Estimates, from a fitted model

For each compound: ML-estimated energy of formation [eV/atom]; ML-estimated thermal conductivity [W/mK]; ML-estimated characteristic Debye temperature [kelvins]
GaLuO3: -3.1 9.9 460
TaAl2: -0.27 22.4 420
Sc2Se: -1.3 6.7 350
ClInO: -1.7 6.3 240
AsH3MgO9Si2: -2.2 2.87 590
Ag3C6N11Zn3: 0.25 1.63 210
LaBi5O9: -1.7 1.03 260
Cl2O6Zn: -0.42 1.63 270
Cu2GeNiS4: -0.44 2.87 330
As3Pd5: -0.43 13.6 210
Rb2Eu2AgCoO6: -2.2 2.40 270
InCl3: -1.4 1.69 170
tetragonal CoNd2S5Zn (space group I4/mcm): -1.6 1.31 300
Zn2P: -0.25 4.08 330
Cu0.828Ag0.092Ni2.07S4: -0.41 4.70 330
HfAl1.9Zn1.1: -0.44 60 410
ordered Cs0.5Li0.5I: -1.6 0.57 130
Au2Y: -0.8 55 230
Br4Pb: -0.56 0.55 100
Bi2Hf2S7: -1.1 1.17 200
Tb6WO12: -3.6 2.17 400
GaH4Rb: -0.23 2.04 200
tetragonal CCaF8Li2 (space group I-4): -3.1 1.78 340
Al2FeS4: -1.2 2.80 370
Br5K3Pb: -1.6 0.54 140
Sc3Si: -0.62 3.90 420
Al7Ca2Na2Pt2: -0.56 24.6 340
IrSm: -0.64 28.2 200
CoSn12Y4: -0.53 15.0 250
ZrPBr3N2: -1.1 2.33 190
Cs3GaH6: -0.30 1.16 160
Cs0.64Rb0.36SnI3: -1.0 0.293 110